| Crystal | Symmetry | Functional | Remark | Highest zone-center phonon [cm-1] |
|---|---|---|---|---|
| RuNi₈ | I4/mmm, tetragonal | ML-r²SCAN | without LO-TO splitting | 283 |
| SrLaGaSnO6 | Pc | ML-r²SCAN+U | without LO-TO splitting | 715 |
| NdAc₃Ca₄O₁₀ | F222, orthorhombic | ML-r²SCAN | without LO-TO splitting | 551 |
| Sc₂Si₂O₇ | C2/c, monoclinic | ML-r²SCAN | without LO-TO splitting | 1098 |
| Cs3Mo(O2)4 | I-42m | ML-r²SCAN | without LO-TO splitting | 950 |
| C5H9NO2PbAs | P21 | ML-r²SCAN+rVV10 | without LO-TO splitting | 3293 |
| YSc₇In₄N₁₂ | P6₃/mcm, hexagonal | ML-r²SCAN | without LO-TO splitting | 692 |
| NaLiSrMgF6 | Pc | ML-r²SCAN | without LO-TO splitting | 540 |
| Be₁₅VO₁₆ | P1, triclinic | ML-r²SCAN | without LO-TO splitting | 975 |
| Cs₆KNa₂Sc₃F₁₈ | P3, trigonal | ML-r²SCAN | without LO-TO splitting | 530 |
| KAu(BrO₃)₄ | P1, triclinic | ML-r²SCAN | without LO-TO splitting | 920 |
| C₁₈H₁₇IO₃ | P2₁, monoclinic | ML-r²SCAN | without LO-TO splitting | 3146 |